Zn3Re12B8Pt (C2/m) was studied in ML-r2SCAN meta-GGA, where its bulk modulus K equals 307 GPa.

Ba2Mg2Zn3 (C2/m) was studied in ML-r2SCAN meta-GGA, where its bulk modulus K equals 28.1 GPa.

La5FeSb3 (P63/mcm) was studied in ML-r2SCAN meta-GGA, where its bulk modulus K equals 54 GPa.

Within ML-r2SCAN meta-GGA, Al2CuP (F-43m) is found to have a bulk modulus K of 96 GPa.